Predictions of a model fitted to DFT for known or invented materials

Task: estimate the ML-DFT-r2SCAN result for Mg2Mn3In6Ga4Pd13 [I-4m2].
Answer: T_vis of a 10 nm film 37.7 %

Q: What does ML-DFT-r2SCAN give for NRh₄Al₆ [P4/mmm, tetragonal]?
A: The T_vis of a 10 nm film is 38.2 %.

Q: What does ML-DFT-r2SCAN give for Co₄Ti₁₅Ge₂S₂₂ [C2/m, monoclinic]?
A: The T_vis of a 10 nm film is 39.8 %.

Q: What does ML-DFT-r2SCAN give for ZnAs₇ [Fm-3m, cubic]?
A: The T_vis of a 10 nm film is 10.2 %.